A fitted model's guesses for possibly hypothetical materials:

## BiGe$_{3}$NaO$_{8}$ (space group P3m1)
ML-r2SCAN+U shifted to the HSE06 gap results
refractive index at 589 nm (across c): 1.9

## Gd2Hf2O5S2 (space group I4/mmm)
ML-r2SCAN shifted to the HSE06 gap results
refractive index at 589 nm (across c): 2.3

## Ag2HgSiTe4 (space group P-62c)
ML-r2SCAN+rVV10 shifted to the HSE06 gap results
refractive index at 589 nm (across c): 3.7

## magnesium zinc manganese fluoride (MgZn$_{2}$MnF$_{8}$) (space group I$\bar{4}$)
ML-r2SCAN+U shifted to the HSE06 gap results
refractive index at 589 nm (across c): 1.5